Values estimated by a neural network for real and hypothetical materials (not first-principles results)

solid solution of technetium in copper at a temperature of 650 K by ML-r²SCAN -> free energy of segregation to grain boundaries -0.30 eV
Sr6V7ReNi9Ru3(20-1) slab (space group Cm) by an ML model of the study of adsorption in HSE06 (starting from r2SCAN's structures) -> adsorption energy of H by HSE06 -0.83 eV
calcium zinc oxide (Ca5ZnO6) (space group C2/m), (100)-oriented surface by ML-r²SCAN -> surface energy 0.71 J/m2
cadmium rhenium chloride (CdReCl6) (space group P-31c), (0001)-oriented surface by ML-r2SCAN+rVV10 -> surface energy 0.11 J/m2
PdSe (001) (P4_2/m) with an AlAs (110) overlayer by ML-r2SCAN+rVV10 (remark: this method failed a lab check) -> work of separation 1.12 J/m²
Rh (001)/MgO (001) (rock salt structure) interface by ML-r2SCAN+rVV10 with HSE06 band edges -> electron barrier 3.75 eV
melt-quenched amorphous Sb–Se–S (34 at.% Sb, 5 at.% Se and 61 at.% S) by an ML model of a learned potential -> density 3.95 g/cm³
silver zinc scandium sulfide (AgZnScS3) (space group C222_1), (310)-oriented surface by ML-r2SCAN+rVV10 -> surface energy 0.64 J/m2
calcium molybdenum carbide (Ca2Mo3C3) (space group P-4m2) by ML-PBEsol -> formation energy -0.09 eV/atom
bismuth indium selenide (BiInSe4) (space group P2/c), (110)-oriented surface by ML-RPBE -> adsorption energy of OH by RPBE 0.85 eV
Ca (001)/SiO2 (110) (rutile structure) interface by ML-r2SCAN+rVV10 (remark: this method failed a lab check) -> work of separation 1.91 J/m²
crystalline Ti3HfN4/a-HfSiO4 stack, with 7 O/nm² at the interface by ML-r²SCAN (remark: a learned potential made the glass; this method failed a lab check) -> effective work function 5.61 eV
RaSeO4 (space group I4_1/a) by ML-r²SCAN (remark: without LO-TO splitting) -> highest zone-center phonon frequency 879 cm-1
Ge (111) covered by ScNi2 by ML-r2SCAN with HSE06 band edges (remark: this method failed a lab check) -> electron barrier 0.39 eV
bismuth gold oxide (BiAuO2) (space group P3_121), (0001)-oriented surface by an ML model of the study of adsorption in HSE06+D4 (starting from r2SCAN's structures) -> adsorption energy of O by HSE06+D4 2.53 eV
monoclinic Na3VF6, one sodium and one vanadium atom with their lattice sites swapped, charge: 0 by ML-r2SCAN+U -> energy to exchange two nearby atoms 1.82 eV
Cu2Na intermetallic (space group I4/mmm), (110)-oriented surface by ML-r²SCAN -> surface energy 0.54 J/m2
Rh2CdSn intermetallic (space group Fm-3m) by ML-r²SCAN -> bulk modulus 173 GPa
C6H12O (space group Pc), N_C center by an ML model of the study of a defect (r2SCAN+rVV10, against HSE06's band edges) (remark: further charges may be stable) -> defect's formation energy in mid-gap, under the growth that favours it 2.16 eV
β-Ga0.75Al1.25O3/β-Ga0.5Al1.5O3 interface, pseudomorphic on β-AlGaO3(−201) by an ML model of a dielectric-dependent hybrid + SOC (remark: this method failed a lab check) -> electron barrier from the first layer into the second 0.19 eV
Bi2Ru2O7 (100) with a ScS (100) overlayer, lattice match 2 by ML-r2SCAN+rVV10 (remark: this method failed a lab check) -> work of separation 3.10 J/m²
Sc5P4S (space group R3), interstitial S (S_i) diffusion, path: the easiest by ML-r2SCAN on a learned potential's paths -> migration barrier 0.92 eV
strontium gallium phosphide (SrGa2P2) (space group P2_1/c) by ML-HSE06 -> predicted band gap 1.87 eV
Ti6Pd5Zn intermetallic (space group Immm) by ML-r²SCAN -> plasma frequency 3.99 eV
4H-SiC (000-1) covered by VCoSi by ML-r2SCAN with HSE06 band edges (remark: this method failed a lab check) -> electron barrier 1.45 eV
Ba12W4BrCl7O20 (space group P-1) by ML-r²SCAN -> hole mass 10.7 m_e
Ba2ScMoO5As (space group R-3m) by ML-r²SCAN -> bulk modulus 125 GPa
lanthanum lutetium copper carbide (La2LuCuC5) (space group Pnma) by ML-r2SCAN, quasi-harmonic to first order -> mean linear thermal expansion at 300 K by r2SCAN 8.9 10⁻⁶/K
mercury manganese gallium sulfide (HgMnGa4S8) (space group P-4), (102)-oriented surface by ML-r²SCAN -> surface energy 0.57 J/m2
strontium calcium yttrium fluoride (SrCaY2F10) (space group I4/mmm) by ML-r²SCAN -> mean linear thermal expansion at 300 K 16.0 ppm/K
Ag2O3 (010) with a MgRh2O4 (110) overlayer by ML-r2SCAN+rVV10 (remark: this method failed a lab check) -> work of separation 3.33 J/m²
β-Ga2O3/β-Ga0.5Al1.5O3 interface, pseudomorphic on β-Ga2O3(−201) by an ML model of a dielectric-dependent hybrid + SOC (remark: this method failed a lab check) -> hole barrier from the first layer into the second 0.36 eV